ML estimates for materials that may not exist (not simulated directly).

| Compound | Symmetry | System | Functional | Result |
|---|---|---|---|---|
| Zn₇Ni₅K (1 1 2) | Imm2 | - | an ML model of the study of adsorption in HSE06+D4 (starting from r2SCAN's structures) | energy change on oxygen adsorption using the HSE06 hybrid functional with Grimme's D4 dispersion -0.30 eV |
| La6CSe5 | C2/m | (401) surface | ML-RPBE | O adsorption energy (RPBE) -1.86 eV |
| Fe₇V₃₅GdLa (1 1 2) | P4/nmm | - | an ML model of the study of adsorption in HSE06+D4 (starting from r2SCAN+rVV10's structures) | energy change on sulfur adsorption using the HSE06 hybrid functional with Grimme's D4 dispersion -3.71 eV |
| AsO(PO4) | P4/n | (001) surface | ML-DFT (r2SCAN) | OOH adsorption energy (r2SCAN) 4.80 eV |
| Ti₂Sb₃Te (2 0 1̄) | Cm | - | an ML model of the study of adsorption in HSE06+D4 (starting from r2SCAN's structures) | energy change on hydrogen adsorption using the HSE06 hybrid functional with Grimme's D4 dispersion 0.05 eV |
| CuPd₂Ba₂ (1 2 1) | Immm | - | an ML model of the study of adsorption in HSE06 (starting from r2SCAN's structures) | HSE06 ΔE_ads(S) -2.26 eV |
| Rh₅Se₄ (0 0 1) | P2₁/c | - | ML-RPBE | H adsorption energy (RPBE) -0.06 eV |
| SnSc₂Te (101̄4) | R3̄m | - | an ML model of the study of adsorption in HSE06 (starting from r2SCAN+rVV10's structures) | ΔE_ads(CO) at the HSE06 level -0.78 eV |
| Ta₃SiB₄ (112̄0) | P6̄m2 | - | an ML model of the study of adsorption in HSE06 (starting from r2SCAN's structures) | ΔE_ads(H₂O) at the HSE06 level -1.05 eV |
| Zr6Ta3Si3Ni9C | P2/m | (001) surface | an ML model of the study of adsorption in HSE06+D4 (starting from r2SCAN's structures) | energy change on oxygen adsorption using the HSE06 hybrid functional with Grimme's D4 dispersion -2.36 eV |
| NiAlAs | F-43m | (331) surface | ML-RPBE | N adsorption energy (RPBE) 0.33 eV |
| Re₂Lu₅O₁₂ (0 0 1) | C2/m | - | ML-DFT (r2SCAN) | fluorine adsorption energy calculated with the r²SCAN functional -1.64 eV |
| PtPd₂Mg₄ (011̄8) | R3̄m | - | an ML model of the study of adsorption in HSE06+D4 (starting from r2SCAN's structures) | energy change on chlorine adsorption using the HSE06 hybrid functional with Grimme's D4 dispersion -2.04 eV |
| Zn₃Sr₂ (0 1 0) | Cmcm | - | an ML model of the study of adsorption in HSE06 (starting from r2SCAN's structures) | ΔE_ads(NH₃) at the HSE06 level -0.52 eV |
| MgMoSi | Pnma | (101) surface | an ML model of the study of adsorption in HSE06+D4 (starting from r2SCAN+rVV10's structures) | energy change on hydrogen adsorption using the HSE06 hybrid functional with Grimme's D4 dispersion -1.07 eV |
| YGeZn₂ (1 0 2) | P4/mmm | - | ML-DFT (r2SCAN) | nitrogen adsorption energy calculated with the r²SCAN functional -0.54 eV |